Output of a DFT surrogate for known or invented materials (not simulated directly):

Formula, Symmetry, Method, Remark, Highest-frequency Γ mode without LO–TO splitting [1/cm]
Li2HgSiSe4, Pmn21, ML-r2SCAN, without LO-TO splitting, 466
CoMg2TeO6, R-3, ML-r²SCAN+U, without LO-TO splitting, 714
CaCdSi2P4, Pc, ML-HSEsol, without LO-TO splitting, 516
BaMgCdAs2, P3m1, ML-r²SCAN+rVV10, without LO-TO splitting, 242
ScK3Se3, P2_13, ML-r²SCAN+rVV10, without LO-TO splitting, 294
In5As11O24, C2, ML-r2SCAN, without LO-TO splitting, 856
C18H24N2O4, P-1, ML-r2SCAN, without LO-TO splitting, 3187
Ti4Nb4Te9As3, Cm, ML-r²SCAN+rVV10, without LO-TO splitting, 302
ThLiRbTe3, Cmcm, ML-r²SCAN+rVV10, without LO-TO splitting, 303
ZrTi2S6, P4_2/nmc, ML-HSE06, without LO-TO splitting, 397
TlTiVO5, P212121, ML-r²SCAN+U, without LO-TO splitting, 985
FeCa2LiN2, P4_2/mnm, ML-r2SCAN, without LO-TO splitting, 724
In3Na4Si3O12Cl, P-43n, ML-r2SCAN, without LO-TO splitting, 1011
V4SiC2As, P-6m2, ML-r2SCAN, without LO-TO splitting, 635
K2Nb4O11, P-1, ML-r2SCAN, without LO-TO splitting, 925
Fe2Te2S, Imm2, ML-r²SCAN+rVV10, without LO-TO splitting, 360
CaC2N2H10, R-3c, ML-r²SCAN+rVV10, without LO-TO splitting, 3490
Am3Ga5O12, I-43m, ML-r2SCAN, without LO-TO splitting, 714
SbCuAs, Pnma, ML-r2SCAN, without LO-TO splitting, 223
La2MgHf2, P4/mbm, ML-r2SCAN, without LO-TO splitting, 188
SiWTeS5F2, P2_1/c, ML-r2SCAN, without LO-TO splitting, 692
wurtz-stannite CdAg2GeS4, -, ML-r2SCAN, without LO-TO splitting, 387
Ta3VC4, Pm-3m, ML-r2SCAN, without LO-TO splitting, 644
C16H9NO6, Pc, ML-r2SCAN, without LO-TO splitting, 3201